Surrogate-model predictions

SrP (10-10) [P-62m] on LaSF (001) [P4/nmm] by surrogate r2SCAN+rVV10 -> interfacial work of separation 0.9 J/m^2